About these data: all values are estimated by a machine-learned model of the named method and are neither calculated nor measured. Some random noise has been added.

In this work, the binding energy (cost of moving the two defects far apart, all species neutral) for Co at an interstitial site taken up by a vacancy on the As sublattice in AlAs (F-43m) at the ML-HSE06 level is 2.8 eV.
With ML-r2SCAN+rVV10, the relaxed work of separation for an interface holding 0.62 ML of Cl between CuAu(101) and B-ended NbB2(0001) (aluminium diboride structure) (remark: this method has passed no lab check, and failed one on pairs that react) is 1.0 J/m2.
Result for an interface between PdGe and Si(001) containing Zn at an interstitial site (remark: an idealized interface), ML-r2SCAN level, segregation energy (negative when the best interface site is more stable than a site inside the semiconductor): -2.3 eV.
Our ML-HSE06 estimate of the neutral-pair binding energy for SrTiO3 containing Pd at a site normally held by Ti and the In-on-Ti substitution as nearest neighbours is 0.4 eV.
Entry for zircon, ZrSiO4 containing one Au atom in an interstitial position and one Li atom in an interstitial position as nearest neighbours: ML-HSE06 binding energy (energy released when two neutral defects form a neutral pair) = 2.9 eV.
The table lists the ML-r2SCAN segregation energy (minimum dopant energy over interface sites minus its energy within the semiconductor) for Zn occupying one Si site located at the SiGe(110)/Yb boundary (remark: an idealized interface) as about -1.7 eV.
In the case of silicon containing the Ag interstitial attached to a vacancy with four Bi on neighbouring lattice sites (remark: all defects neutral), the stepwise interstitial binding energy from ML-HSE06 is about 0.53 eV.
Our ML-HSE06 estimate of the pair binding energy (energy of the isolated neutral defects minus that of the neutral pair) for Na at a site normally held by Ge next to the V_Si defect in SiGe, ordered as zinc blende (the real alloy is random) is 2.16 eV.
The table lists the ML-r2SCAN+rVV10 relaxed separation work for Au(111) in contact with fluorite-type CeO2(110) across an interface containing H at a coverage of 0.55 ML (remark: this method failed a lab check: a work of adhesion's change between two substrates) as 1.0 J/m2.
ML-r2SCAN predicts the bulk-to-interface transfer energy (dopant energy at the best interface site minus that in the semiconductor) for In on the Si sublattice where Ga meets Si(001) (remark: an idealized interface) to be -1.4 eV.
Question: For the H interstitial at the plane of contact between RuO2 (rutile type) and Si(110) (remark: an idealized interface), what is the dopant segregation energy (positive if the dopant prefers the semiconductor interior to every interface site) in ML-r2SCAN? Answer: -0.62 eV.
Question: For one O atom in an interstitial position at the interface of Re (hcp) on Si(111) (remark: an idealized interface), what is the interfacial dopant segregation energy in ML-r2SCAN? Answer: -0.44 eV.
The ML-HSE06 defect-pair binding energy (all species neutral, positive for attraction) for one Au atom in an interstitial position adjacent to P on the Sb sublattice in GaSb (F-43m) is 0.3 eV.
For Cu(001) bonded to ζ-Fe2N-type V2C(111) with 1.3e15 Zr atoms per square centimetre in between (remark: not checked against measurements), we find the ML-r2SCAN interfacial work of separation (both surfaces relaxed, impurity retained by the one that binds it more strongly) to be about 3.2 J/m2.
For an extra Ru atom between lattice sites where amorphous Y0.6B0.4O1.5 meets Si(001) (remark: an idealized interface; a learned potential made the glass), the interface segregation energy expected from ML-r2SCAN is about -0.6 eV.
The ML-r2SCAN+rVV10 film-substrate work of separation (including relaxation, with the impurity remaining on the surface where it is more stable) for Pt(111) on TiO2(110) (rutile structure) with 1.4e15 O atoms per square centimetre between them (remark: this method failed a lab check: a work of adhesion's change between two substrates) is about 0.44 J/m².
The ML-HSE06 number for the association energy (energy released on pairing, with all species neutral) of a complex of Zn substituting for Ge and substitutional Co on the Ge site at nearest-neighbour separation in germanium is about 0.2 eV.
